# A fitted model's guesses (not calculations)

ML-r2SCAN run on Ti2V5Mo2 (space group C2/m) finished: bulk elastic modulus = 157 GPa
ML-r2SCAN run on amorphous W0.58Ni0.2B0.17Hf0.05 (remark: a learned potential made the glass; the modulus is about 15% above a fully relaxed glass's) finished: Young's modulus = 223 GPa
ML-r2SCAN+U+rVV10 run on SH4Fe(HPO3)2 (space group P-1, No. 2) finished: me* = 30 mₑ
ML-r2SCAN+rVV10 run on Sr17Al2Sn3Sb12P4 (space group P-1, No. 2) finished: me* = 0.7 mₑ
ML-r2SCAN+rVV10 with HSE06 band edges run on Fm-3m PrH2(110)/P-3m1 CaCd2P2(10-11), lattice match 3 (remark: this method failed a lab check; 4f levels left out) finished: n-type Schottky barrier height = 0.3 eV
ML-r2SCAN+rVV10 run on Er3GaTe2 (space group Immm, No. 71) finished: modulus of elasticity in shear = 40 GPa
ML-r2SCAN run on (111) Cs2KScF6 surface (space group Fm-3m, No. 225) finished: ionization potential (IP) = 6.1 eV
ML-r2SCAN+rVV10 run on Im-3m Na(100) on Pnma AlO2H(100) (remark: this method failed a lab check) finished: W_sep = 0.3 J/m2
ML-r2SCAN+rVV10 with HSE06 band edges run on Pn-3m Cu2O(111) on a R-3m RbLaO2(10-14) substrate finished: ΔEv (Cu2O relative to RbLaO2) = 1.4 eV
an ML model of a learned potential run on amorphous Y0.48Sc0.27Si0.25O1.63 finished: mass per unit volume = 4.2 g cm⁻³
ML-r2SCAN+rVV10 run on amorphous Al81Y19 oxide (remark: a learned potential made the glass) finished: density (d) = 3.6 g cm⁻³
ML-r2SCAN+rVV10 with HSE06 band edges run on fluorite-type CaF2(110) with a Be(0001) overlayer finished: n-type Schottky barrier height = 4.4 eV